Values estimated by a neural network (not simulated directly)

[ML-DFT-r2SCAN] SrRh4B4 [P42/n]: interband part of Im ε(ω) at a photon energy of 1.5 eV = 20.3
[ML-DFT-r2SCAN] CrCuGa2 [Fm-3m, cubic]: interband part of Im ε(ω) at a photon energy of 1.5 eV = 22.3
[ML-DFT-r2SCAN] La2Pt2Ge [R3m, rhombohedral]: interband part of Im ε(ω) at a photon energy of 1.5 eV = 26.1
[ML-DFT-r2SCAN] TaIrGe [Pnma, orthorhombic]: interband part of Im ε(ω) at a photon energy of 1.5 eV = 28.5
[ML-DFT-r2SCAN] TaNi2Ti [Amm2]: interband part of Im ε(ω) at a photon energy of 1.5 eV = 28.3
[ML-DFT-r2SCAN] SrSi2Ni6Sn11 [Pmmm, orthorhombic]: interband part of Im ε(ω) at a photon energy of 1.5 eV = 31.3
[ML-DFT-r2SCAN] Mg3Zn3Sn [R-3m]: interband part of Im ε(ω) at a photon energy of 1.5 eV = 35.5
[ML-DFT-r2SCAN] La2InFe7P4Pt9 [C2/m]: interband part of Im ε(ω) at a photon energy of 1.5 eV = 26.5
[ML-DFT-r2SCAN] Hf6IrIn2 [P-62m]: interband part of Im ε(ω) at a photon energy of 1.5 eV = 19.4
[ML-DFT-r2SCAN] NaZn14Cu7GeIr22 [P2_1/m, monoclinic]: interband part of Im ε(ω) at a photon energy of 1.5 eV = 18.2
[ML-DFT-r2SCAN] Hf2ScAl15FeCu4 [P4/mmm, tetragonal]: interband part of Im ε(ω) at a photon energy of 1.5 eV = 30.3
[ML-DFT-r2SCAN] NiIrAuSi2 [I-4m2, tetragonal]: interband part of Im ε(ω) at a photon energy of 1.5 eV = 23.8
[ML-DFT-r2SCAN] Rh12AlSb3 [P4/mmm, tetragonal]: interband part of Im ε(ω) at a photon energy of 1.5 eV = 49.6
[ML-DFT-r2SCAN] Ti2TaNi2Al5 [P4/mbm, tetragonal]: interband part of Im ε(ω) at a photon energy of 1.5 eV = 28.2
[ML-DFT-r2SCAN] VRh6Ga5 [Cmmm, orthorhombic]: interband part of Im ε(ω) at a photon energy of 1.5 eV = 23.7
[ML-DFT-r2SCAN] LaAl3Os2Pd3Rh3 [Pmmm, orthorhombic]: interband part of Im ε(ω) at a photon energy of 1.5 eV = 31.2